# ML estimates for real and hypothetical materials

GaN/a-Si₀.₈Tm₀.₂O₁.₉ interface by ML-r2SCAN with hybrid band edges (remark: a learned potential made the glass; this method failed a lab check; 4f levels left out) => CBO (Si₀.₈Tm₀.₂O₁.₉ relative to GaN) 3.56 eV
GaN/a-SiO₁.₇₁N₀.₁₉ interface by ML-r2SCAN with hybrid band edges (remark: a learned potential made the glass; this method failed a lab check) => CBO (Si₁O₁.₇₁N₀.₁₉ relative to GaN) 3.82 eV
ML WSe₂/a-Zn₀.₉Ta₀.₁O₀.₇N₀.₃ interface by ML-r2SCAN with hybrid band edges (remark: a learned potential made the glass; this method failed a lab check) => CBO (Zn₀.₉Ta₀.₁O₀.₇N₀.₃ relative to WSe₂) 0.07 eV
amorphous Lu0.6Mg0.4O0.79N0.34 on GaN by ML-r2SCAN with hybrid band edges (remark: a learned potential made the glass; this method failed a lab check) => CBO (Lu₀.₆Mg₀.₄O₀.₇₉N₀.₃₄ relative to GaN) 0.66 eV
GaAs/a-La₀.₈Si₀.₂O₁.₆ interface by ML-r2SCAN with hybrid band edges, after melting in r2SCAN (remark: this method failed a lab check) => CBO (La₀.₈Si₀.₂O₁.₆ relative to GaAs) 2.34 eV
4H-SiC/a-PoO₂ interface by ML-r2SCAN with hybrid band edges (remark: a learned potential made the glass; this method failed a lab check) => CBO (PoO₂ relative to 4H-SiC) -0.32 eV
amorphous Be0.7Y0.3O1.15 on Ge by ML-r2SCAN with hybrid band edges (remark: a learned potential made the glass; this method failed a lab check) => CBO (Be₀.₇Y₀.₃O₁.₁₅ relative to Ge) 3.37 eV
GaN/a-Ho₀.₆Ti₀.₄O₁.₇ interface by ML-r2SCAN with hybrid band edges (remark: a learned potential made the glass; this method failed a lab check; 4f levels left out) => CBO (Ho₀.₆Ti₀.₄O₁.₇ relative to GaN) 1.20 eV
GaN/a-Zr₀.₈Si₀.₂O₂ interface by ML-r2SCAN with hybrid band edges (remark: a learned potential made the glass; this method failed a lab check) => CBO (Zr₀.₈Si₀.₂O₂ relative to GaN) 1.77 eV
amorphous Sc0.5Ta0.5O1.45N0.36 on 4H-SiC by ML-r2SCAN with hybrid band edges (remark: a learned potential made the glass; this method failed a lab check) => CBO (Sc₀.₅Ta₀.₅O₁.₄₅N₀.₃₆ relative to 4H-SiC) -0.06 eV
amorphous Y0.6Ga0.4O1.5 on monolayer MoS2 by ML-r2SCAN with hybrid band edges (remark: a learned potential made the glass; this method failed a lab check) => CBO (Y₀.₆Ga₀.₄O₁.₅ relative to MoS₂) 2.52 eV
amorphous Si0.8Nd0.2O1.9 on Si by ML-r2SCAN with hybrid band edges (remark: a learned potential made the glass; this method failed a lab check; 4f levels left out) => CBO (Si₀.₈Nd₀.₂O₁.₉ relative to Si) 2.55 eV
GaP/a-Al₂O₃ interface by ML-r2SCAN with hybrid band edges (remark: a learned potential made the glass; this method failed a lab check) => CBO (Al₂O₃ relative to GaP) 1.77 eV
GaSb/a-Al₀.₇Si₀.₃O₁.₆₅ interface by ML-r2SCAN with hybrid band edges (remark: a learned potential made the glass; this method failed a lab check) => CBO (Al₀.₇Si₀.₃O₁.₆₅ relative to GaSb) 2.90 eV
InAs/a-B₀.₆Sm₀.₄O₁.₅ interface by ML-r2SCAN with hybrid band edges (remark: a learned potential made the glass; this method failed a lab check; 4f levels left out) => CBO (B₀.₆Sm₀.₄O₁.₅ relative to InAs) 4.24 eV
GaN/a-BaO interface by ML-r2SCAN with hybrid band edges (remark: a learned potential made the glass; this method failed a lab check) => CBO (BaO relative to GaN) 0.70 eV
GaN/a-La₀.₉Y₀.₁O₁.₅ interface by ML-r2SCAN with hybrid band edges (remark: a learned potential made the glass; this method failed a lab check) => CBO (La₀.₉Y₀.₁O₁.₅ relative to GaN) 1.67 eV
amorphous Sc0.7Zr0.3O1.65 on 4H-SiC by ML-r2SCAN with hybrid band edges (remark: a learned potential made the glass; this method failed a lab check) => CBO (Sc₀.₇Zr₀.₃O₁.₆₅ relative to 4H-SiC) 0.48 eV
ML MoS₂/a-La₀.₈Zr₀.₂O₁.₆ interface by ML-r2SCAN with hybrid band edges (remark: a learned potential made the glass; this method failed a lab check) => CBO (La₀.₈Zr₀.₂O₁.₆ relative to MoS₂) 3.67 eV
GaN/a-Mg₀.₈Al₀.₂O₁.₁ interface by ML-r2SCAN with hybrid band edges (remark: a learned potential made the glass; this method failed a lab check) => CBO (Mg₀.₈Al₀.₂O₁.₁ relative to GaN) 1.25 eV
InGaAs₂/a-Sr₀.₇Zr₀.₃O₁.₃ interface by ML-r2SCAN with hybrid band edges (remark: a learned potential made the glass; this method failed a lab check) => CBO (Sr₀.₇Zr₀.₃O₁.₃ relative to InGaAs₂) 2.38 eV
GaP/a-Si₀.₈Al₀.₂O₁.₉ interface by ML-r2SCAN with hybrid band edges (remark: a learned potential made the glass; this method failed a lab check) => CBO (Si₀.₈Al₀.₂O₁.₉ relative to GaP) 3.29 eV
InP/a-Nb₀.₇Al₀.₃O₂.₂ interface by ML-r2SCAN with hybrid band edges (remark: a learned potential made the glass; this method failed a lab check) => CBO (Nb₀.₇Al₀.₃O₂.₂ relative to InP) 1.58 eV
Si/a-MgO₀.₈₆N₀.₁ interface by ML-r2SCAN with hybrid band edges (remark: a learned potential made the glass; this method failed a lab check) => CBO (Mg₁O₀.₈₆N₀.₁ relative to Si) 0.84 eV